Estimated by a model fitted to DFT

fluorite-type CoSi2, B(Co) diffusing via V(Co) by surrogate r2SCAN -> migration barrier 2.47 eV
wurtzite GaN (P63mc), nearest-neighbor pair of a Ti atom occupying a Ga site and F at a N site by estimated HSE06 (remark: shallow levels aren't counted) -> ε(+3/+2) above the valence band maximum 1.46 eV
bulk 2H-MoS2, nearest-neighbor pair of a Mg atom occupying a Mo site and a Cl atom occupying a S site by ML-predicted HSE06 (remark: shallow levels aren't counted) -> transition level below conduction band (0/-1) 1.24 eV
zinc-blende GaP (F-43m), As at a site normally held by Ga immediately neighbouring Be occupying one Ga site by estimated HSE06 (remark: shallow levels aren't counted) -> depth of the +1/0 level below the CBM 1.12 eV
zinc-blende GaSb, Ge_Ga-V_Ga pair in charge state 0 by surrogate r2SCAN -> hopping barrier for long-range diffusion 1.57 eV
bulk 2H-WS2, substitutional La on the W site with a single H interstitial as its nearest neighbour by ML-HSE06 -> binding energy for all-neutral constituents 2 eV
silicon, nearest-neighbor pair of a Ni interstitial and a S atom occupying a Si site by ML-HSE06 -> binding energy of the pair in charge state +2 0.05 eV
zinc-blende GaAs (F-43m), Sb_Ga-Si_Ga complex by ML-estimated HSE06 (remark: shallow levels aren't counted) -> thermodynamic +2/+1 level above the valence band 1.24 eV
3C-SiC, nearest-neighbor pair of Sn replacing a Si atom and S in place of one Si atom by estimated HSE06 -> pair binding energy (S_Si(+2) + Sn_Si(0) → S_Si–Sn_Si(+2)) 0.03 eV
zinc-blende InP, one La atom in place of a host In atom immediately neighbouring Ba at a site normally held by In by ML-predicted HSE06 (remark: shallow levels aren't counted) -> transition level for 0/-1 relative to the VBM 0.34 eV
zircon, ZrSiO4, complex of Si in place of one O atom and an extra, interstitial K atom by ML-predicted HSE06 -> binding energy of the pair in charge state -3 0.39 eV
monoclinic ZrO2, Ca on Zr's site next to interstitial Mn by ML-estimated HSE06 -> fixed-charge binding energy for Ca_Zr(-2) + Mn_i(+2) → Ca_Zr–Mn_i(0) 1.31 eV
wurtzite AlN, one C atom in an interstitial position immediately neighbouring Mg on the Al sublattice by ML-HSE06 -> binding energy with the Fermi level at the conduction band's bottom -0.71 eV
B4 ZnO, nearest-neighbor pair of a Be interstitial and a V_O vacancy by ML-estimated HSE06 -> binding energy at E_F = the valence band's top -1.54 eV
low quartz (SiO2), nearest-neighbor pair of a Li interstitial and interstitial H by ML-predicted HSE06 (remark: shallow levels aren't counted) -> transition level for +2/0 relative to the VBM 3.59 eV
beta-Si3N4, nearest-neighbour pair of a single Si atom replacing N and Sc at a site normally held by Si by ML-predicted HSE06 -> Fermi-level-dependent binding energy at the conduction band's bottom -0.81 eV
CuAu-I ordered InGaAs2 (P-4m2), substitutional Zn on the In sublattice next to an extra, interstitial Co atom, an ordered alloy by ML-estimated HSE06 -> charge-conserving binding energy for Zn_In(-1) + Co_i(+1) → Zn_In–Co_i(0) 0.48 eV
germanium, N substituting for Ge next to Te at a Ge site by ML-HSE06 -> charge-conserving binding energy for N_Ge(-1) + Te_Ge(+2) → N_Ge–Te_Ge(+1) 1.77 eV
Al2O3 (C2/m), Ge on interstitial sites in the +2 charge state, θ-phase by surrogate HSE06 -> migration enthalpy 0.93 eV
β-Ga2O3, C on Ga's site next to Cl on O's site by estimated HSE06 (remark: shallow levels aren't counted) -> +2/0 level, VBM-referenced 3.89 eV
AlAs (F-43m), Ru_i carrying total charge 0, zinc-blende by ML-HSE06 -> long-range migration barrier 1.05 eV
bixbyite Y2O3, nearest-neighbour configuration of N occupying one O site and C at a site normally held by O by ML-HSE06 -> stabilization energy of the pair in C_O(+6) + N_O(-1) → C_O–N_O(+5) 3.73 eV
InGaZnO4 (P2/m), complex of a Sn_Ga substitution and a Co atom at an interstitial site, an ordered alloy by ML-predicted HSE06 -> stabilization energy of the pair in Sn_Ga(+1) + Co_i(+2) → Sn_Ga–Co_i(+3) -0.97 eV
rutile (TiO2), As on O's site next to interstitial H by ML-HSE06 -> energy lowering upon pairing, As_O(+7) + H_i(+1) → As_O–H_i(+8) 0.13 eV